crystal & symmetry & method & remark & estimated onset above band gap [eV] \\
\hline
monoclinic Mg2BeSe3 & Cc & ML-r2SCAN+rVV10 shifted to the HSE06 gap & - & 0.208 \\
monoclinic MgZnTi2O6 & C2/c & ML-r2SCAN shifted to the HSE06 gap & - & 0.138 \\
trigonal Rb2Cd2Ti2O7 & P-3m1 & ML-r2SCAN shifted to the HSE06 gap + spin-orbit coupling & - & 0.396 \\
monoclinic Ni2BaMoO6 & P21/c & ML-r2SCAN+U shifted to the HSE06 gap & - & 0.121 \\
tetragonal La3Si2BS9F2 & P4/nmm & ML-r2SCAN shifted to the HSE06 gap & - & 0.475 \\
tetragonal Ca2SiAg4SnS4O4 & I-42m & ML-r2SCAN+rVV10 shifted to the HSE06 gap & - & 0.614 \\
cubic Tl3VSe4 & I-43m & ML-r2SCAN shifted to the HSE06 gap + spin-orbit coupling & - & 0.112 \\
hexagonal Rb3Ce3NbVS12 & P63/mmc & ML-r2SCAN+rVV10 shifted to the HSE06 gap & - & 0.044 \\
monoclinic K2ZnCaF6 & P21/c & ML-r2SCAN shifted to the HSE06 gap & - & 1.029 \\
orthorhombic Cs2CdGeTe4 & Fddd & ML-r2SCAN+rVV10 shifted to the HSE06 gap & - & 0.414 \\
orthorhombic Ni5ZrO4(AlO3)2 & Pmc21 & ML-r2SCAN+U shifted to the HSE06 gap & - & 0.802 \\
CaRu2H6 & P42/mnm & ML-r2SCAN shifted to the HSE06 gap & - & 0.310 \\
CdSnTeO6 & C2/c & ML-r2SCAN shifted to the HSE06 gap & - & 0.546 \\
TlNdP2S7 & P21/c & ML-r2SCAN+rVV10 shifted to the HSE06 gap & 4f levels left out & 0.160 \\
orthorhombic C10H10Br2CdN2Se2 & Fdd2 & ML-r2SCAN+rVV10 shifted to the HSE06 gap & - & 0.066 \\
triclinic Rb4PuTl6SeO12 & P-1 & ML-r2SCAN+U shifted to the HSE06 gap & - & 0.400 \\
monoclinic CaMn(TeO4)2 & C2/m & ML-r2SCAN+U shifted to the HSE06 gap & - & 0.804 \\
orthorhombic NaTaO2(SeO3) & Pbcm & ML-r2SCAN shifted to the HSE06 gap & - & 0.306 \\
tetragonal Sr2AlGaCu2S6 & I4/mmm & ML-r2SCAN+rVV10 shifted to the HSE06 gap & - & 0.348 \\
tetragonal K2TlCd2Cl7 & I4/mmm & ML-r2SCAN+rVV10 shifted to the HSE06 gap & - & 0.557 \\
Ba8P5H & I-4 & ML-r2SCAN+rVV10 shifted to the HSE06 gap & - & 0.088 \\
tetragonal Li2BaSiSe3S & I-42d & ML-r2SCAN+rVV10 shifted to the HSE06 gap & - & 1.133 \\
C20H12Cl2AgN2 & P2/c & ML-r2SCAN+rVV10 shifted to the HSE06 gap & - & 0.063 \\
hexagonal KCaScF6 & P-6 & ML-r2SCAN shifted to the HSE06 gap + spin-orbit coupling & - & 0.087 \\
trigonal RbPbLaCl6 & P-31c & ML-r2SCAN shifted to the HSE06 gap + spin-orbit coupling & - & 0.022 \\
tetragonal RbK2CoO2 & I4/mmm & ML-r2SCAN shifted to the HSE06 gap & - & 0.096 \\
O14H10Br2N2 & P21/c & ML-r2SCAN+rVV10 shifted to the HSE06 gap & - & 0.137 \\
ScBiSiO5 & Pbca & ML-r2SCAN shifted to the HSE06 gap & - & 0.164 \\
tetragonal AgAuGa2Se4 & I-4 & ML-r2SCAN shifted to the HSE06 gap & - & 0.083 \\
Zn3(PO4)2 & C2/c & ML-r2SCAN shifted to the HSE06 gap & - & 0.732 \\
triclinic RbLiSiSe3 & P-1 & ML-r2SCAN+rVV10 shifted to the HSE06 gap & - & 0.317 \\
Si3B22C4 & Cm & ML-r2SCAN shifted to the HSE06 gap & - & 0.491 \\